According to ML-r²SCAN, a neutral vacancy on the lanthanum sublattice in lanthanum monosulphide (LaS) (space group Fm-3m, cubic) (under lanthanum-rich conditions) has a formation energy E_f of 2.54 eV. According to ML-r2SCAN with HSE06's shift, amorphous Ge56S14Te17As13 (remark: a learned potential made the glass; this method failed a lab check) has a predicted Tauc optical gap of 0.41 eV. At the ML-HSE06+SOC level, the InGaN (25% In)/InAlN (31.25% In) interface on a (10−10) InN substrate (remark: this method failed a lab check) shows an Ec(second layer) - Ec(first layer) of 0.50 eV. At the ML-r²SCAN level, Cu8Ga7AlO16 (space group P1, triclinic) (remark: without LO-TO splitting) shows a highest-frequency Γ mode without LO–TO splitting of 769 1/cm. According to ML-r²SCAN, TlCaGaF6 (10-12) (space group P-31c, trigonal) has an E_surf of 0.33 J m⁻². At the ML-r2SCAN+rVV10 level, tetragonal AlInP2(112) [zincblende (110)] deposited on monoclinic Ba3As14(010) (remark: this method failed a lab check) shows a work of separation of 0.63 J m⁻². According to ML-r2SCAN+rVV10 with HSE06 band edges, selenium on the antimony site in Sb2S2Se (space group R-3m, rhombohedral) (under the most favorable growth conditions for the defect) (remark: further charges may be stable) has a formation energy with the Fermi level at midgap of 0.82 eV. According to ML-r²SCAN, the arsenic–palladium anti-site defect pair in SrPd2As2 (space group P-62m, hexagonal) (charge: 0) has a formation energy of a close antisite pair of 1.27 eV. According to ML-r2SCANh, ZrTh2S4 (space group P2_1, monoclinic) has an E_f of -2.08 eV/atom. At the ML-r2SCAN+rVV10 level, the (01-13) surface of Ca5Sn3O11 (space group P-3m1) shows a VBM depth below vacuum of 5.05 eV. At the ML-r²SCAN level, CaZr2Pd4Ga4 (space group Immm, orthorhombic) shows a bare plasma frequency ωpl of 3.38 eV. At the ML-r²SCAN level, the nickel–oxygen anti-site defect pair in nickelous oxide (NiO) (space group P6_3/mmc, hexagonal) (charge: 0) shows a formation energy of a close antisite pair of 11.89 eV. At the ML-HSE06 level, C12H12CuN8 (space group P-1, triclinic) shows a predicted bandgap of 3.43 eV. According to ML-r2SCAN+rVV10, AuVS (space group Cc, monoclinic) has a predicted bandgap of 0.00 eV. At the ML-r2SCAN+rVV10 with HSE06 band edges level, Im-3m Mo(100) on Fm-3m BaTe(100) (remark: this method failed a lab check) shows an electron injection barrier of 0.17 eV. At the ML-r²SCAN level, Rb2PaCo3O6 (space group P2/m, monoclinic) shows an average lattice thermal conductivity κL at 300 K without isotope scattering (Boltzmann transport equation, r2SCAN) of 2.52 W/(m·K).